crystal & symmetry & method & shear modulus G [GPa] \\
\hline
U24Nb8CN3 & P4mm & ML-r²SCAN & 72 \\
H$_{6}$O$_{6}$Sr$_{2}$Te & P2$_{1}$/c & ML-r²SCAN & 19.2 \\
Ca2Sn3GeGa4 & C2/m & ML-r²SCAN & 15.5 \\
BGaLaNi$_{3}$ & P6/mmm & ML-r²SCAN & 54 \\
AlHfMoSc & P4mm & ML-r²SCAN & 52 \\
CHfO$_{8}$Sr$_{4}$ & Cmmm & ML-r²SCAN & 58 \\
Ti5PS4 & P-6m2 & ML-r²SCAN & 98 \\
AlBa$_{2}$HfMg$_{2}$ & P$\bar{6}$m2 & ML-r²SCAN & 15.2 \\
HfSi$_{3}$ & Cmcm & ML-r²SCAN & 91 \\
Mg4Sc6Zn9Ag6Ru5 & R-3m & ML-r²SCAN & 38.3 \\
Co$_{2}$Cu$_{9}$Nb$_{3}$Ni$_{3}$Ta & C2/m & ML-r²SCAN & 73 \\
MnNd$_{2}$O$_{3}$ & Immm & ML-GGA-PBEsol & 72 \\
Zr6Al3Fe16C & C2/m & ML-r²SCAN & 81 \\
BiGaI$_{3}$NaO$_{15}$Ti$_{2}$ & Cmm2 & ML-r2SCAN+rVV10 & 49 \\
AuI$_{3}$K & C2/m & ML-r2SCAN+rVV10 & 5.3 \\
FeLiNb$_{6}$ & Pm$\bar{3}$ & ML-r²SCAN & 62 \\